formula	functional	remark	p-SBH [eV]
Pm-3m ZrRh3(100) deposited on P42/nmc ZrO2(001)	ML-r2SCAN+rVV10 with HSE06 band edges	this method failed a lab check	4.43
P6/mmm TaB2(10-11) deposited on Pnma Sb2S3(100)	ML-r2SCAN+rVV10 with HSE06 band edges	this method failed a lab check	1.30
I4/mcm Co2B(110) deposited on P21/c XeF4(100)	ML-r2SCAN+rVV10 with HSE06 band edges	this method failed a lab check	2.63
Pm-3m TmAu(111) deposited on Fm-3m SnTe(111)	ML-r2SCAN+rVV10 with HSE06 band edges	this method failed a lab check; 4f levels left out	0.13
P63/mmc Ru(10-11) deposited on R-3m Bi2Se3(0001)	ML-r2SCAN+rVV10 with HSE06 band edges	this method failed a lab check	0.88
Pnma NiSi(111) deposited on P-4m2 AlGaAs2(100) [zincblende (110)]	ML-r2SCAN+rVV10 with HSE06 band edges	this method failed a lab check	0.71
P63/mmc Tl(10-10) deposited on I4/mmm La2O2Te(102)	ML-r2SCAN+rVV10 with HSE06 band edges	this method failed a lab check	1.10
Pnma PtSi(101) deposited on P42/mnm MgSb2O6(001)	ML-r2SCAN+rVV10 with HSE06 band edges	this method failed a lab check	2.69
P-6m2 WN(0001) on Fd-3m ZnAl2S4(110)	ML-r2SCAN+rVV10 with HSE06 band edges	this method failed a lab check	2.40
P6/mmm NbB2(10-11) deposited on Fm-3m CaTe(100)	ML-r2SCAN+rVV10 with HSE06 band edges	this method failed a lab check	1.24
P-6m2 MoP(10-11) deposited on P63mc CdSe(11-20)	ML-r2SCAN+rVV10 with HSE06 band edges	this method failed a lab check	1.48
P63mc MoN(10-10) deposited on P41212 SiS2(001)	ML-r2SCAN+rVV10 with HSE06 band edges	this method failed a lab check	2.30
Pnma TiSi(210) deposited on P42/nmc ZrO2(001), coincidence cell 3	ML-r2SCAN+rVV10 with HSE06 band edges	this method failed a lab check	4.56
P4/nmm HfSiS(001) deposited on F-43m BAs(111)A, coincidence cell 2	ML-r2SCAN+rVV10 with HSE06 band edges	this method failed a lab check	0.34
P4/mmm CoPt(101) deposited on Pbca HfO2(011), coincidence cell 4	ML-r2SCAN+rVV10 with HSE06 band edges	this method failed a lab check	3.52
P42/mnm TaO2(101) on R-3m CuAlO2(01-12)	ML-r2SCAN+rVV10 with HSE06 band edges	this method failed a lab check	2.41